Estimates from a network trained on simulations for real and hypothetical materials:

C2/c ZnSiO3(110) on P42/mnm MoO2(101), fit 3 / ML-r²SCAN+rVV10 (remark: this method failed a lab check) / work of separation 1.6 J/m²
P-3m1 Nd2O3(01-11) on P63/mmc Nb4AlC3(0001) / ML-r²SCAN+rVV10 (remark: this method failed a lab check) / work of separation 2.0 J/m²
Fm-3m Ag(111) on Fd-3m TiW(111) [bcc (111)] / ML-r²SCAN+rVV10 (remark: this method failed a lab check) / work of separation 3.0 J/m²
GaAs (110) [F-43m] covered by Al (111) [Fm-3m] / ML-r²SCAN+rVV10 (remark: this method failed a lab check) / work of separation 0.9 J/m²
R-3m Ti8C5(01-12) on P21/c ZrO2(110), fit 3 / ML-r²SCAN+rVV10 (remark: this method failed a lab check) / work of separation 2.2 J/m²
AlPO4 (10-10) [P3121] covered by HfO2 (010) [Pbca] / ML-r²SCAN+rVV10 (remark: this method failed a lab check) / work of separation 1.6 J/m²
Cu2CdSnTe4 (101) [I-42m] covered by TiRu (111) [Pm-3m], lattice match 3 / ML-r²SCAN+rVV10 (remark: this method failed a lab check) / work of separation 2.9 J/m²
BiScO3 (010) [Cc] covered by PbTiO3 (100) [P4mm] / ML-r²SCAN+rVV10 (remark: this method failed a lab check) / work of separation 1.8 J/m²
Ni2Si (100) [Pnma] covered by HfS2 (0001) [P-3m1] / ML-r²SCAN+rVV10 (remark: this method failed a lab check) / work of separation 1.3 J/m²
CuCrO2 (11-20) [R-3m] covered by ThTe (110) [Pm-3m] / ML-r²SCAN+rVV10 (remark: this method failed a lab check) / work of separation 2.1 J/m²
GaN (100) [F-43m] covered by NiMnSb (110) [F-43m], lattice match 2 / ML-r²SCAN+rVV10 (remark: this method failed a lab check) / work of separation 3.0 J/m²
FePd (100) [P4/mmm] covered by MoTe2 (001) [P21/m], lattice match 3 / ML-r²SCAN+rVV10 (remark: this method failed a lab check) / work of separation 1.5 J/m²
SiO2 (001) [P41212] covered by PdCoO2 (0001) [R-3m], lattice match 2 / ML-r²SCAN+rVV10 (remark: this method failed a lab check) / work of separation 2.7 J/m²
Au (100) [Fm-3m] covered by BaCu2S2 (001) [Pnma] / ML-r²SCAN+rVV10 (remark: this method failed a lab check) / work of separation 1.8 J/m²
I4/mcm CuAl2(101) on Pnma Cs2S(100) / ML-r²SCAN+rVV10 (remark: this method failed a lab check) / work of separation 0.4 J/m²
Cu2HgSiS4 (010) [Pmn21] covered by Ge2As2Te5 (0001) [P-3m1] / ML-r²SCAN+rVV10 (remark: this method failed a lab check) / work of separation 0.3 J/m²
YF3 (101) [Pnma] covered by BaTe3 (100) [P-421m] / ML-r²SCAN+rVV10 (remark: this method failed a lab check) / work of separation 0.4 J/m²
RhSi (110) [P213] covered by BiInO3 (010) [Pna21] / ML-r²SCAN+rVV10 (remark: this method failed a lab check) / work of separation 2.1 J/m²
Cu3TaSe4 (100) [P-43m] covered by MgSiN2 (010) [Pna21] / ML-r²SCAN+rVV10 (remark: this method failed a lab check) / work of separation 0.9 J/m²
MgB7 (010) [Imma] covered by Ba2BiSbO6 (11-20) [R-3] / ML-r²SCAN+rVV10 (remark: this method failed a lab check) / work of separation 2.8 J/m²
LiAl3O5 (100) [Pna21] covered by AlN (11-20) [P63mc] / ML-r²SCAN+rVV10 (remark: this method failed a lab check) / work of separation 2.5 J/m²
NdCuS2 (001) [P21/c] covered by TiRu (100) [Pm-3m] / ML-r²SCAN+rVV10 (remark: this method failed a lab check) / work of separation 2.7 J/m²
Al5C3N (0001) [P63/mmc] covered by CaMg2N2 (0001) [P-3m1] / ML-r²SCAN+rVV10 (remark: this method failed a lab check) / work of separation 1.3 J/m²
Zr2N2S (0001) [P63/mmc] covered by AlAs (110) [F-43m] / ML-r²SCAN+rVV10 (remark: this method failed a lab check) / work of separation 0.9 J/m²
CaB2O4 (101) [Pbcn] covered by FeP2 (010) [Pnnm] / ML-r²SCAN+rVV10 (remark: this method failed a lab check) / work of separation 0.5 J/m²
HfO2 (001) [Pbca] covered by MgMoN2 (0001) [P63/mmc] / ML-r²SCAN+rVV10 (remark: this method failed a lab check) / work of separation 1.8 J/m²
BN (110) [F-43m] covered by BiOI (001) [P4/nmm] / ML-r²SCAN+rVV10 (remark: this method failed a lab check) / work of separation 0.3 J/m²
Nd2O2Se (01-11) [P-3m1] covered by CrB4 (100) [Pnnm] / ML-r²SCAN+rVV10 (remark: this method failed a lab check) / work of separation 1.9 J/m²
InGaO3 (11-20) [P63/mmc] covered by NaHoS2 (10-14) [R-3m], lattice match 2 / ML-r²SCAN+rVV10 (remark: this method failed a lab check) / work of separation 1.5 J/m²
CdS (100) [F-43m] covered by LiTaO3 (11-20) [R3c] / ML-r²SCAN+rVV10 (remark: this method failed a lab check) / work of separation 1.0 J/m²
Si (111) [Fd-3m] covered by Ba3P2O8 (0001) [R-3m] / ML-r²SCAN+rVV10 (remark: this method failed a lab check) / work of separation 0.3 J/m²
V3Sn (110) [Pm-3n] covered by Li (110) [Im-3m] / ML-r²SCAN+rVV10 (remark: this method failed a lab check) / work of separation 2.1 J/m²